# Learned estimates of DFT results for known or invented materials (not first-principles results)

We ran ML-r²SCAN+U+rVV10 on Mn2IH3 (space group C2/m, No. 12) and found that its me* is 1.8 m0.
When C22H24N2O18 (space group P-1) is calculated with ML-r²SCAN+rVV10, the me* is 6 m0.
When BaAuSBr (space group Cmme) is calculated with ML-r²SCAN, the me* is 0.5 m0.
We ran ML-r²SCAN on Sr4AlRuO8 (space group Cmmm) and found that its me* is 6 m0.
When Cs2InVCl6 (space group P-3m1, No. 164) is calculated with ML-r²SCAN+U+rVV10, the me* is 7 m0.
We ran ML-r²SCAN+U on BiMnCrO5 (space group P21/c) and found that its me* is 4 m0.
We ran ML-r²SCAN+rVV10 on Li2RaGeTe4 (space group I-42m) and found that its me* is 0.3 m0.
We ran ML-r²SCAN on Zn32Ta15AsO72 (space group P3, No. 143) and found that its me* is 0.6 m0.
We ran ML-r²SCAN+rVV10 on Fr2Cu3HgSeICl6 (space group P-1, No. 2) and found that its me* is 1.9 m0.
When C12H12CdO6 (space group C2221, No. 20) is calculated with ML-r²SCAN+rVV10, the me* is 5 m0.
When Tl9NdTe6 (space group I4/m, No. 87) is calculated with ML-r²SCAN+rVV10, the me* is 0.24 m0.
When Al2SiO5 (space group C2/c, No. 15) is calculated with ML-r²SCAN, the me* is 0.4 m0.